# A fitted model's guesses for materials that may not exist (not calculations)

We ran ML-r²SCAN+rVV10 on Nb₃C₂Sn₂ (space group P6₃mc, no. 186) and found that its predicted band gap Eg is 0.00 eV.

When RbZn₂Sb₂(1 0 1) surface (space group I4/mmm, no. 139) is calculated with an ML model of the study of adsorption in HSE06 (starting from r²SCAN's structures), the Ead of S using HSE06 is -0.48 eV.

When Tl(0001)/LiTaO₃(10−10) (lithium niobate structure) is calculated with ML-r²SCAN+rVV10 with HSE06 band edges, the Ec − EF at the interface is 1.06 eV.

We ran ML-r²SCAN+rVV10 on MnNF (space group P2/c) and found that its effective hole mass is 1.72 m_e.

When HfIr on an a-HfO₂ substrate is calculated with ML-r2SCAN (remark: a learned potential made the glass; this method failed a lab check), the effective work function is 3.75 eV.

When SrAuAs (space group P-6m2, no. 187) is calculated with ML-r²SCAN+rVV10, the plasma energy ħω_p is 1.70 eV.

When Zn in Ag at 600 K is calculated with ML-r2SCAN, the free energy change per solute atom on segregation from the bulk to grain boundaries is -0.14 eV.

When Na3Tl3MgBr8 (space group R-3m) is calculated with ML-r²SCAN+U+rVV10, the formation enthalpy is -1.41 eV atom⁻¹.

When CdTi₂O₂(VO₄)₂(1 0 -2) surface (space group P2₁/c, no. 14) (from the bulk band edges) is calculated with ML-r2SCAN, the ionization potential (IP) is 7.95 eV.

When Rb2SiBr6 (space group Fm-3m) is calculated with ML-HSE06, the predicted band gap Eg is 2.54 eV.

We ran ML-RPBE on Y₃Se₄(1 1 0) surface (space group Cmmm, no. 65) and found that its E_ads(O) from RPBE is -1.06 eV.

We ran ML-r²SCAN+rVV10 with HSE06 band edges on ML SnS₂ supported on Pt(110) (remark: this method failed a lab check) and found that its Ec − EF at the interface is 0.34 eV.